## Mn₂ScTaO₆(001) (#4)
ML-r2SCAN+U results
ionization energy: 5.13 eV

## Sr₂MgPd₄As₃ (#115)
ML-r²SCAN results
estimated E_gap: 0.00 eV

## ordered RuAs₁.₅P₀.₅ (#6)
ML-HSE06 results
estimated E_gap: 0.87 eV

## ordered SrMg₀.₅Zn₁.₅As₂ (#132)
ML-r2SCAN+rVV10 results
estimated E_gap: 0.48 eV

## P63/mcm Hf5Ge3(10-10) on P-3m1 Ge2Sb2Te5(0001)
ML-r2SCAN+rVV10 with HSE06 band edges results
remark: this method failed a lab check
Schottky barrier to the conduction band: 0.04 eV

## CsPu₂Cl₇ (#65)
ML-r²SCAN results
remark: without LO-TO splitting
highest optical phonon frequency at Γ: 270 cm^-1

## CoAl(110) on C(111) (diamond structure)
ML-r2SCAN+rVV10 with HSE06 band edges results
Schottky barrier to the conduction band: 4.00 eV

## ScIn₃ on silicon(111), with Se segregated at the interface
ML-r2SCAN with HSE06 band edges results
remark: this method failed a lab check
Schottky barrier to the conduction band: 0.27 eV

## lutetium oxide fluoride (LuOF) (#129), (101) surface
ML-r²SCAN results
ionization energy: 6.33 eV

## molybdenum(110)/β-NaFeO2-type lithium gallate (010)
ML-r2SCAN+rVV10 with HSE06 band edges results
Schottky barrier to the conduction band: 1.04 eV

## Hf5Si3 on 3C-SiC(001)
ML-r2SCAN with HSE06 band edges results
remark: this method failed a lab check
Schottky barrier to the conduction band: 0.42 eV

## β-(InₓGa₁₋ₓ)₂O₃ (x = 0.25)–β-AlInₓGa₁₋ₓO₃ (x = 0.5) heterointerface, pseudomorphic on β-Al₀.₇₅Ga₁.₂₅O₃(001)
an ML model of a dielectric-dependent hybrid with spin–orbit coupling results
remark: this method failed a lab check
VBO (first layer relative to the second layer): 0.11 eV

## P6/mmm SrPd5(0001) on R-3m NaLuS2(10-14)
ML-r2SCAN+rVV10 with HSE06 band edges results
remark: this method failed a lab check
Schottky barrier to the conduction band: 1.30 eV

## amorphous Ta47Al35Sb18 oxide
an ML model of a learned potential results
density (d): 5.33 g/cc

## PbAg–a-HfO₂ interface
ML-r²SCAN results
remark: a learned potential made the glass; this method failed a lab check
effective work function (EWF): 4.08 eV

## KTmZrSe₄ (#13), Zr_K
ML-r2SCAN+rVV10 with HSE06 band edges results
remark: further charges may be stable; 4f levels left out
charge-state transition level (+/0) referenced to the VBM: 1.74 eV